Estimates, from a fitted model

Columns: ML-estimated bandgap [electron volts]; ML-estimated bulk modulus [gigapascals]; ML-estimated atomic volume [Å³]
BiScBa2O6: 2.8, 140, 14.62
Pd2ScCs4Cl15: 1.9, 12, 29.8
CdH0.04F1.96: 6.8, 100, 12.96
Ga2Na2GeTe6: 1.3, 19, 31.8
K2TaTe2IrO9: 2.7, 53, 15.61
hexagonal Ge0.2Mo0.8S2 (P63/mmc): 1.5, 62, 18.26
Cr0.79Ga0.21CuO2: 3.0, 160, 10.91
MgY2S4: 3.3, 70, 24.2
Sr1.99Ba0.01NiTeO6: 3.8, 140, 12.34
EuInCuTe3: 1.2, 32, 30.1
ZrRb2O3: 5.0, 51, 19.69
K2CdCl4: 5.1, 19, 28.9
LaSbMg2O6: 4.5, 140, 12.02
Cu2BeGeS4: 2.5, 90, 17.24
Ba0.99Sr0.01Si2: 1.3, 32, 27.4
Lu0.72Gd0.28VO4: 3.6, 140, 13.22
Co1.43Al1.57O4: 3.2, 190, 9.60
SnSbO2Br: 2.4, 42, 20.4
Cs2SnBr5.83Cl0.17: 3.1, 11, 35.6
K0.25Cs0.75SnAsS5: 2.3, 18, 28.0
InCd2CsS4: 2.7, 35, 28.1
Li6Hg3SeO8: 3.1, 58, 12.44
Cu2Sc2Ba3S2O5: 3.0, 90, 16.75
YZnP0.02As0.98O: 1.9, 90, 17.31
AgAlS4: 2.6, 37, 21.7
MgKCl3: 7.9, 29, 24.2
AgBaCeS3: 2.1, 51, 25.4
HoFeBa2Se5: 0.8, 45, 27.6
ZnCu1.39Ag0.61SnS4: 1.5, 66, 20.8
Mg5B2.55Au0.45O9F: 3.9, 140, 9.89
Mn0.51Zn0.49SiN2: 3.8, 200, 10.75
Ag2ZrMg2Y2Se8: 1.7, 56, 24.5